Estimated by a model fitted to DFT

surrogate r2SCAN+rVV10 predicts that Na(100) on top of BaO<sub>2</sub>(001) (remark: this method failed a lab check: work of separation) has a work of interfacial separation of 0.52 J m-2.
surrogate r2SCAN+rVV10 gives P-6m2 TaN(10-10) on P-3m1 Ti2O(0001) a work of interfacial separation of 4.69 J m-2.